Machine-learning estimates (not simulated directly).

Calculations on MnBeNiBi3Sb2 (space group P-3) with ML-r²SCAN yield a mean atomic volume of 24.7 Å³/atom.
With ML-r²SCAN, we obtain for tetragonal FeRhSc (space group P4/nmm) a ΘD of 389 K.
Calculations on rhombohedral Mo₂Mn₃Tc (space group R-3m) with ML-r²SCAN yield a largest magnetic moment from the spin density integrated over an atomic sphere of 2.85 μB.
With ML-r²SCAN, we obtain for cubic Sc₂ZnGe (space group Fm-3m) a Debye sound velocity vD of 3.10 km/s.
With ML-r2SCAN+rVV10, we obtain for trigonal ordered ZrTe₀.₅S₁.₅ (space group P-3m1) an effective mass of conduction electrons within the a–b plane of 0.49 mₑ.
With ML-r2SCAN+U, we obtain for orthorhombic Ba₂YMn₃O₇ (space group Pmmm) a saturation magnetization of 0.002 T.
With ML-r²SCAN, we obtain for tetragonal Fr₃MgH₅ (space group I4/mcm) an effective mass of conduction electrons within the a–b plane of 0.80 mₑ.
With ML-r2SCAN + spin-orbit coupling, we obtain for Cs7RbBi8Se8O8 (space group Cm) a spin-splitting coefficient α for conduction electrons of 0.5033 eV Å.
Calculations on orthorhombic Y₃NiZn (space group Pmmn) with ML-r²SCAN yield a CIELAB lightness L* of 77.6.
Calculations on a vanadium-for-ruthenium substitution in monoclinic ordered RuSe₀.₅S₁.₅ (space group P2₁) with ML-r2SCAN, against HSE06's band edges yield an ionization energy of the deepest defect level, measured from the nearer band edge of 0.61 eV.
With ML-r²SCAN, we obtain for monoclinic RhNiTe (space group P2₁/c) a shear sound velocity of 2.25 km/s.
With ML-r2SCAN+U shifted to the HSE06 gap, we obtain for triclinic Cr₂Ti₃GeO₁₁ (space group P-1) a photovoltaic efficiency limit of a 0.5 μm film from direct optical transitions of 1.4 %.
With ML-r2SCAN with HSE06 band edges, we obtain for an aluminum-for-scandium substitution in cubic scandium sesquioxide (space group Ia-3) (Δμ at the growth limit of lowest defect ΔHf) (remark: further charges may be stable) a formation energy at the VBM for charge state +2 of -0.20 eV.
Calculations on monoclinic TiNb₂S₆ (space group C2/m) with ML-r2SCAN+rVV10 yield a Fermi-level density of states of 0.473 per eV per atom.
Calculations on cubic LiV₃H₃C₃O₁₁ (space group P2₁3) with ML-r2SCAN+U+rVV10 yield a mean atomic volume of 11.0 Å³/atom.
Calculations on HfBi (space group P4/nmm) with ML-r²SCAN yield a spin-orbit-corrected cohesive energy E_coh of 4.18 eV/atom.